Machine-learning estimates, not calculations

| Compound | Symmetry | Case | Method | Result |
|---|---|---|---|---|
| C | Fd-3m | Mg at a site normally held by C paired with the O_i defect at nearest-neighbour distance | ML-estimated HSE06 | binding energy for all-neutral constituents 4 eV |
| wurtzite AlN | P63mc | Sr_Al substitutional defect with the Cl-on-N substitution as its nearest neighbour | ML-HSE06 | neutral-state association energy 4.68 eV |
| monoclinic HfO2 | - | complex formed by silicon at the hafnium position and a vanadium interstitial defect | ML-estimated HSE06 | binding energy (positive if they attract) (Si_Hf(0) + vanadium_i(+1) → Si_Hf–vanadium_i(+1)) 1.36 eV |
| diamond cubic Si | Fd-3m | As on Si's site next to F on Si's site | estimated HSE06 | binding energy (positive if they attract) (between neutral defects) 1.86 eV |
| molybdenite (MoS2) | P63/mmc | Mg on Mo's site next to W on Mo's site | estimated HSE06 | binding energy associated with Mg_Mo(-2) + W_Mo(0) → Mg_Mo–W_Mo(-2) -0.05 eV |
| zinc-blende GaAs | - | Ga on As's site next to interstitial K | estimated HSE06 | binding energy of the pair in charge state +1 0.32 eV |
| bixbyite In2O3 | Ia-3 | phosphorus at an oxygen site next to silicon replacing an indium atom | ML-estimated HSE06 | charge-conserving binding energy for P_O(-1) + Si_In(+1) → P_O–Si_In(0) 1.24 eV |
| 3C-SiC | - | As-on-C substitution and one P atom in place of a host Si atom side by side | ML-HSE06 | pair binding energy at total charge +1 -0.16 eV |
| rhombohedral perovskite LaAlO3 | - | complex of Be in place of one La atom and W replacing an Al atom | ML-HSE06 | pair binding energy at total charge +2 1.18 eV |
| InGaZnO4 | P2/m | germanium on the zinc site paired with an oxygen atom occupying an indium site, an ordered alloy | estimated HSE06 | complex binding energy for total charge -1 1.03 eV |
| wurtzite GaN | - | Cd_Ga substitutional defect immediately neighbouring Fe at an interstitial site | surrogate HSE06 | binding energy (positive if they attract) (between neutral defects) 3.01 eV |
| zinc-blende ZnTe | - | first-neighbour pair formed by Re occupying one Zn site and P substituting for Zn | estimated HSE06 | neutral binding energy 0.64 eV |